Estimated by a model fitted to DFT

crystal & method & remark & work of separation [J/m²] \\
\hline
film of Na(110) [Im-3m] on SrGa4(112) [I4/mmm] & ML-r²SCAN+rVV10 & - & 0.9 \\
Fm-3m Ir(111) on Pnma SrNbO3(010) & ML-r²SCAN+rVV10 & - & 3.2 \\
film of ThTe(110) [Pm-3m] on Si(110) [Fd-3m] & ML-r²SCAN+rVV10 & this method failed a lab check: work of separation & 2.3 \\
film of RhTe(10-10) [P63/mmc] on GaP(110) [F-43m] & ML-r²SCAN+rVV10 & this method failed a lab check: work of separation & 1.5 \\
I4/mcm Nb5Si3(110) on P63/mmc TiSe(10-10) & ML-r²SCAN+rVV10 & - & 2.1 \\
film of BaNbO3(111) [Pm-3m] on Sb(0001) [R-3m] & ML-r²SCAN+rVV10 & - & 1.5 \\
film of Ni3C(01-12) [R-3c] on SnTe(111) [Fm-3m] & ML-r²SCAN+rVV10 & this method failed a lab check: work of separation & 2.2 \\
film of Ru4Si3(001) [Pnma] on YSi2(11-20) [P6/mmm] & ML-r²SCAN+rVV10 & - & 2.9 \\
Pm-3m SrTl(100) on Fd-3m HfW2(100) & ML-r²SCAN+rVV10 & - & 2.8 \\
film of LiRhO2(10-14) [R-3m] on BaZnOS(010) [Cmcm] & ML-r²SCAN+rVV10 & - & 0.8 \\
film of MgB2(0001) [P6/mmm] on SrMg2N2(0001) [P-3m1] & ML-r²SCAN+rVV10 & this method failed a lab check: work of separation & 2.8 \\
film of NbB2(11-20) [P6/mmm] on BiGaO3(010) [Pcca] & ML-r²SCAN+rVV10 & this method failed a lab check: work of separation & 0.8 \\
film of KHoS2(10-14) [R-3m] on AlSb(110) [F-43m] & ML-r²SCAN+rVV10 & - & 0.6 \\
film of YPd3(111) [Pm-3m] on SnF4(001) [I4/mmm] & ML-r²SCAN+rVV10 & this method failed a lab check: work of separation & 1 \\
film of CoB(110) [Pnma] on VTc(100) [Pm-3m] & ML-r²SCAN+rVV10 & - & 5.5 \\
film of TiO(001) [C2/m] on Mg2GeO4(111) [Fd-3m] & ML-r²SCAN+rVV10 & this method failed a lab check: work of separation & 2.4 \\
Al(111)–MgAl2O4(001) interface & ML-r²SCAN+rVV10 & this method failed a lab check: a work of adhesion's change between two substrates & 0.5 \\
Cmcm ZrGe2(010) on Pm-3m MgAg(100) & ML-r²SCAN+rVV10 & - & 2.1 \\
Fm-3m CaF2(111) on R-3m KLaO2(0001) & ML-r²SCAN+rVV10 & - & 0.3 \\
film of In(101) [I4/mmm] on Ba2Bi2O5(100) [P21/c] & ML-r²SCAN+rVV10 & this method failed a lab check: work of separation & 0.7 \\
film of Ba3SnO(110) [Pm-3m] on Pd3B(001) [Pnma] & ML-r²SCAN+rVV10 & - & 1.8 \\
film of TiTc(110) [Pm-3m] on LaGa2(0001) [P6/mmm] & ML-r²SCAN+rVV10 & - & 3.4 \\
film of Ir(100) [Fm-3m] on ZnF2(101) [P42/mnm] & ML-r²SCAN+rVV10 & this method failed a lab check: work of separation & 1.1 \\
film of PtGe2(110) [Pnnm] on TiO2(100) [P42/mnm] & ML-r²SCAN+rVV10 & this method failed a lab check: work of separation & 0.5 \\